NbZn3 on InGaP2(110) by ML-DFT (r2SCAN) → interface energy 0.84 J/m²
CoPt on an α-Ga₂O₃(0001) substrate by ML-DFT (r2SCAN) → interface energy 1.97 J/m²
VN on AlGaAs2(001) by ML-DFT (r2SCAN) → interface energy 0.76 J/m²
MoNi₄ on a ZnSe(001) substrate by ML-DFT (r2SCAN) → interface energy 1.41 J/m²
Pt2Si on CdTe(001) by ML-DFT (r2SCAN) → interface energy 0.96 J/m²
Cr₃Ga on a SiGe(100) substrate by ML-DFT (r2SCAN) → interface energy 1.39 J/m²
RhSi on O-terminated diamond(110) by ML-DFT (r2SCAN) → interface energy -0.54 J/m²
TiAl on a GaAs(110) substrate by ML-DFT (r2SCAN) → interface energy 0.41 J/m²